# Values estimated by a neural network for known or invented materials (not simulated directly)

With ML-r2SCAN+rVV10 with HSE06 band edges, we obtain for Nb(110) deposited on Sc2O3(110) a Φ_Bn of 1.50 eV.
Calculations on Mg on Y's site in KNa2YSi6O15 [Imma] with ML-HSE06 (remark: further charges may be stable) yield a (0/-) charge transition level above the VBM of 1.17 eV.
Calculations on Ir(001) deposited on YPO4(100) with ML-r2SCAN+rVV10 with HSE06 band edges yield a Φ_Bn of 4.26 eV.
Calculations on orthorhombic Nb3Zn4 intermetallic [Immm] with ML-r²SCAN yield an average linear thermal expansion coefficient at 300 K of 9.8 10⁻⁶/K.
Calculations on the GaP/In0.125Al0.125Ga0.75P interface, pseudomorphic on AlAs(001) with ML-HSE06 + spin-orbit coupling (remark: this method failed a lab check) yield a valence band offset ΔE_v (positive if lower in In0.125Al0.125Ga0.75P) of 0.12 eV.
With ML-r²SCAN, we obtain for RhSi on an AlGaN2(000-1) substrate an energy per unit interface area of 1.68 J/m2.
Calculations on cubic rubidium nickel copper fluoride (Rb2NiCuF6) [Fm-3m] with ML-r²SCAN yield a m_e* of 3.0 m_e.
Calculations on orthorhombic Y3Pd2Ag3 intermetallic [Cmcm] with ML-r2SCAN+rVV10 yield a bulk modulus K of 88 GPa.
Calculations on the (01-11) surface of Y3Mg2Tl [P-3m1] with ML-GGA-PBEsol yield a WF of 3.26 eV.
With ML-r²SCAN, we obtain for triclinic Sr(HSeS3)2·H2S [P-1] (at 300 K) a monoisotopic lattice thermal conductivity of 0.75 W m-1 K-1.
Calculations on orthorhombic RhSbSe [Pca2_1] with ML-r²SCAN (remark: without LO-TO splitting) yield a highest-frequency Γ mode without LO–TO splitting of 248 cm^-1.
Calculations on a dilute Cu solute in Nb [Im-3m] with ML-r²SCAN yield a solution energy referenced to the solute's elemental chemical potential of 0.46 eV.
Calculations on W3Tc deposited on a-ZrO2 with ML-r²SCAN (remark: a learned potential made the glass; this method failed a lab check) yield an effective work function of 4.09 eV.
Calculations on the (11-1) surface of monoclinic uranium magnesium arsenide (UMg3As4) [C2/m] with ML-r²SCAN yield an energy of adsorption of OOH (r²SCAN meta-GGA) of 2.81 eV.
Calculations on MgCo3Pd4Al8 [Pm-3m] with ML-r²SCAN yield a bulk modulus K of 149 GPa.
Calculations on the (20-1) surface of K4Se2O6Nb2·3H2O [C2/c] (from the bulk band edges) with ML-HSE06 yield an E_vac − E_VBM of 5.74 eV.
Calculations on Fe substituting for Li (FeLi) in orthorhombic LiSi2N3 [Cmc2_1] with ML-DD-RSH-CAM (remark: further charges may be stable) yield a (0/-) charge transition level above the VBM of 6.50 eV.
Calculations on trigonal bismuth indium sulfide (Bi2In4S9) [P-3c1] with ML-HSE06 yield an ε_inf of 8.6.
Calculations on TaW glass (atomic ratio Ta:W = 74:26) with ML-r²SCAN (remark: a learned potential made the glass) yield a mass density ρ_m of 16.19 g/cm³.
Calculations on trigonal KLiAgSbS4 [P3_1] with ML-r2SCAN+rVV10 yield a predicted bandgap energy of 1.74 eV.
With ML-r2SCAN+rVV10, we obtain for orthorhombic Pd3S(001) covered by hexagonal WC(10-10) (remark: this method failed a lab check) a work of separation of 3.15 J/m2.
With ML-r²SCAN, we obtain for the a-SiO2/a-HfO2 interface with Zr–Ce oxide interlayer (cation ratio 75:25) (remark: a learned potential made the glass; this method failed a lab check; the HfO2 is largely crystalline) a V_th shift of -0.294 V.
Calculations on amorphous Ta–Si–O (16 at.% Ta, 14.7 at.% Si and 69.3 at.% O) with an ML model of a learned potential yield a ρ_mass of 4.59 g/cm³.
Calculations on the (10-11) surface of YGa(RhO3)2 [R-3] (from the bulk band edges) with ML-r²SCAN yield an E_vac − E_VBM of 5.11 eV.
With ML-r²SCAN, we obtain for V4AuAl3 [Immm] a predicted bandgap energy of 0.00 eV.
Calculations on Cs4BaI6 [R-3c] with ML-r2SCAN+rVV10 yield a bulk modulus K of 11.4 GPa.
Calculations on amorphous GeTeSe (atomic ratio Ge:Te:Se = 9:29:62) with ML-r²SCAN (remark: a learned potential made the glass) yield a static dielectric constant of 15.7.
Calculations on Bi2Ti5O13 [C2] with ML-HSE06, on the structure from r2SCAN yield a HSE06 electronic dielectric constant of 5.56.
Calculations on a neutral O vacancy defect (VO) in orthorhombic barium tantalum oxide (Ba5Ta4O14) [Cmmm] (O-rich) with ML-r²SCAN yield a formation energy E_f of 6.51 eV.
With ML-HSE06, we obtain for SnPdSO5 [P-1] a predicted bandgap energy of 2.53 eV.
Calculations on Co3AlSb4 [P-43m] with ML-HSE06 with spin-orbit coupling yield a predicted bandgap energy of 0.00 eV.
With ML-r2SCAN+rVV10, we obtain for monoclinic barium indium arsenide (Ba3In2As4) [Cc] an effective mass of holes of 0.51 m_e.